Surrogate-model predictions

surrogate r²SCAN+rVV10 gives the Ba$_2$HfS$_4$(001)/CdO(100) interface a work of interfacial separation of 0.6 J m⁻².

surrogate r²SCAN+rVV10 gives the Mo$_3$B$_2$(110)/Pt(111) interface a work of interfacial separation of 5.32 J m⁻².

surrogate r²SCAN+rVV10 predicts that the LaVO$_4$(001)/ZnCN$_2$(110) interface has a work of interfacial separation of 0.7 J m⁻².

surrogate r²SCAN+rVV10 predicts that the In(110)/NaMgAs(001) interface (remark: this method failed a lab check: work of separation) has a work of interfacial separation of 0.51 J m⁻².

surrogate r²SCAN+rVV10 gives the Pt$_2$Ge$_3$(001)/Nb$_3$S$_4$(11$\bar{2}$0) interface a work of interfacial separation of 1.45 J m⁻².

surrogate r²SCAN+rVV10 gives the MgSc$_2$S$_4$(110)/Cu$_2$GeSe$_3$(010) interface a work of interfacial separation of 0.74 J m⁻².

surrogate r²SCAN+rVV10 predicts that the TaB(010)/Co$_2$MnGa(110) interface has a work of interfacial separation of 4.97 J m⁻².

surrogate r²SCAN+rVV10 predicts that Na(110) on BiOCl(001) (matlockite structure) (remark: this method failed a lab check: a work of adhesion's change between two substrates) has a work of separation (WoS) of 0.64 J m⁻².

surrogate r²SCAN+rVV10 predicts that the MgPd(111)/TmTl(111) interface has a work of interfacial separation of 2.6 J m⁻².

surrogate r²SCAN+rVV10 gives Fm-3m ZrN(100) on P63/mmc PtSn(10-11) a work of interfacial separation of 2.47 J m⁻².

surrogate r²SCAN+rVV10 predicts that P-4m2 InGaP2(001) [zincblende (100)] on I-4 ZnIn2Se4(100) has a work of interfacial separation of 0.85 J m⁻².

surrogate r²SCAN+rVV10 predicts that the Ti$_3$AlN(110)/LaLuO$_3$(001) interface (remark: this method failed a lab check: work of separation) has a work of interfacial separation of 2.54 J m⁻².

surrogate r²SCAN+rVV10 predicts that Im-3m W(110) on I-42d CuBSe2(101) (remark: this method failed a lab check: work of separation) has a work of interfacial separation of 2.64 J m⁻².

surrogate r²SCAN+rVV10 gives the LaGa$_2$(10$\bar{1}$1)/WB(001) interface a work of interfacial separation of 2.57 J m⁻².

surrogate r²SCAN+rVV10 gives Fm-3m Ir2P(111) on P6422 TaSi2(10-11) a work of interfacial separation of 3.83 J m⁻².

surrogate r²SCAN+rVV10 predicts that the Ga$_2$Te$_5$(101)/Sr$_2$NI(10$\bar{1}$1) interface has a work of interfacial separation of 0.56 J m⁻².

surrogate r²SCAN+rVV10 predicts that the fcc Co(100)/Li$_3$P(10$\bar{1}$0) interface (remark: this method failed a lab check: work of separation) has a work of interfacial separation of 1.82 J m⁻².

surrogate r²SCAN+rVV10 gives the TiS$_2$(0001)/BaS$_3$(001) interface a work of interfacial separation of 0.2 J m⁻².

surrogate r²SCAN+rVV10 predicts that the Gd$_2$Ti$_2$O$_7$(100)/Y$_3$TaO$_7$(010) interface has a work of interfacial separation of 1.36 J m⁻².

surrogate r²SCAN+rVV10 predicts that the HoHg(100)/BaMoO$_4$(001) interface (remark: this method failed a lab check: work of separation) has a work of interfacial separation of 1.97 J m⁻².

surrogate r²SCAN+rVV10 predicts that a film of Ta(110) on CoO-terminated PtCoO$_2$(01$\bar{1}$1) (remark: this method has passed no lab check, and failed one on pairs that react) has a work of separation (WoS) of 4.28 J m⁻².

surrogate r²SCAN+rVV10 gives the LiZn(111)/Pd$_{13}$Te$_3$(111) interface a work of interfacial separation of 3.11 J m⁻².

surrogate r²SCAN+rVV10 gives the ScGe(111)/HoTl(100) interface a work of interfacial separation of 2.28 J m⁻².

surrogate r²SCAN+rVV10 gives a film of Sr(001) on corundum-type Al$_2$O$_3$(0001) (remark: this method failed a lab check: a work of adhesion's change between two substrates) a work of separation (WoS) of 1.66 J m⁻².